{"formula": "ordered Ba₀.₅Sr₀.₅FeAs", "sg": "Pmn2₁", "xc": "ML-r2SCAN+rVV10", "predicted band gap E_g [eV]": 0.00}